Machine-learning estimates, not calculations

At the surrogate r2SCAN+rVV10 level, Nb₅Se₄(110) on Na₂HgO₂(110) (remark: this method failed a lab check: work of separation) shows an ideal work of separation (W_sep) of 1.1 J/m².
According to surrogate r2SCAN+rVV10, Hf₃Si₂(100) on MgAu(110) has an ideal work of separation (W_sep) of 2.4 J/m².
At the surrogate r2SCAN+rVV10 level, I-42d CaGeN2(110) on R-3c NdAlO3(10-14) shows an ideal work of separation (W_sep) of 1.5 J/m².
According to surrogate r2SCAN+rVV10, Co₂Si(001) on Mo₃Ga(110) has an ideal work of separation (W_sep) of 5 J/m².
According to surrogate r2SCAN+rVV10, LaNi₂(100) on tetragonal HfO₂(100) (remark: this method failed a lab check: work of separation) has an ideal work of separation (W_sep) of 1.9 J/m².
At the surrogate r2SCAN+rVV10 level, Pt(110) on Ga₂AsP(100) [zincblende (110)] (remark: this method failed a lab check: work of separation) shows an ideal work of separation (W_sep) of 3.2 J/m².
At the surrogate r2SCAN+rVV10 level, Pnma Pd3B(001) on Pm-3m ScRh3(110) shows an ideal work of separation (W_sep) of 3.7 J/m².
According to surrogate r2SCAN+rVV10, BaCO₃(101) on BaO₂(001) has an ideal work of separation (W_sep) of 0.4 J/m².
At the surrogate r2SCAN+rVV10 level, YAg(111) on MoC(11-20) shows an ideal work of separation (W_sep) of 2.9 J/m².
According to surrogate r2SCAN+rVV10, tetragonal YSi₂(001) on YAg(110) has an ideal work of separation (W_sep) of 2.3 J/m².
According to surrogate r2SCAN+rVV10, P3221 SiO2(10-10) on Pnma CaTiO3(001) has an ideal work of separation (W_sep) of 3 J/m².
At the surrogate r2SCAN+rVV10 level, I-42m Cu2ZnGeS4(110) on Fm-3m PbSe(100) shows an ideal work of separation (W_sep) of 0.4 J/m².
According to surrogate r2SCAN+rVV10, Ag₂MoO₄(110) on ThSe₂(100) has an ideal work of separation (W_sep) of 1.6 J/m².
At the surrogate r2SCAN+rVV10 level, PtCoO₂(0001) on ScTe(10-13) shows an ideal work of separation (W_sep) of 4.4 J/m².
According to surrogate r2SCAN+rVV10, Pm-3m TbHg(110) on I4/mcm Nb5Si3(110) has an ideal work of separation (W_sep) of 2.9 J/m².
At the surrogate r2SCAN+rVV10 level, VTc(111) on Li₃P(10-10) (remark: this method failed a lab check: work of separation) shows an ideal work of separation (W_sep) of 2.4 J/m².
At the surrogate r2SCAN+rVV10 level, Be(10-11) on CuBSe₂(103) (remark: this method failed a lab check: work of separation) shows an ideal work of separation (W_sep) of 1.1 J/m².
According to surrogate r2SCAN+rVV10, Cmcm ScGe(001) on Pm-3m VRh3(100) has an ideal work of separation (W_sep) of 3.6 J/m².
According to surrogate r2SCAN+rVV10, Fd-3m Bi2Ir2O7(110) on Pnma YCrO3(100) (remark: this method failed a lab check: work of separation) has an ideal work of separation (W_sep) of 1.7 J/m².
According to surrogate r2SCAN+rVV10, ZrN(100) on Ir(110) has an ideal work of separation (W_sep) of 3.7 J/m².
At the surrogate r2SCAN+rVV10 level, I-42m Cu2WS4(001) on Fm-3m Mg2Si(111) shows an ideal work of separation (W_sep) of 0.6 J/m².
According to surrogate r2SCAN+rVV10, hexagonal C(0001) on ThNi₂(10-10) has an ideal work of separation (W_sep) of 1.1 J/m².
According to surrogate r2SCAN+rVV10, ScVO₄(101) on TlInTe₂(110) has an ideal work of separation (W_sep) of 0.6 J/m².
At the surrogate r2SCAN+rVV10 level, R-3m PtCoO2(11-20) on Fm-3m Ag(110) shows an ideal work of separation (W_sep) of 1.7 J/m².
At the surrogate r2SCAN+rVV10 level, NdPt₂(100) on Ti₅Si₃(0001) shows an ideal work of separation (W_sep) of 3.9 J/m².
At the surrogate r2SCAN+rVV10 level, Fm-3m ThSe(100) on Pm-3m Ni3Si(111) shows an ideal work of separation (W_sep) of 2.7 J/m².
At the surrogate r2SCAN+rVV10 level, Na₂S(111) on Mg₃Sb₂(0001) shows an ideal work of separation (W_sep) of 0.9 J/m².
According to surrogate r2SCAN+rVV10, ZrN(100) on SrPo(100) (remark: this method failed a lab check: work of separation) has an ideal work of separation (W_sep) of 0.8 J/m².
At the surrogate r2SCAN+rVV10 level, R-3m HgIn(11-20) on R-3m Cs2O(0001) (remark: this method failed a lab check: work of separation) shows an ideal work of separation (W_sep) of 0.5 J/m².
At the surrogate r2SCAN+rVV10 level, MgAl₂C₂(10-11) on hexagonal CdSe(10-10) shows an ideal work of separation (W_sep) of 0.7 J/m².
At the surrogate r2SCAN+rVV10 level, Fm-3m Rh(111) on Cmc21 Ge2ON2(010) (remark: this method failed a lab check: work of separation) shows an ideal work of separation (W_sep) of 2.5 J/m².
At the surrogate r2SCAN+rVV10 level, Ag(001) on HfO2(111) (baddeleyite structure) (remark: this method failed a lab check: a work of adhesion's change between two substrates) shows a separation work of 0.7 J/m².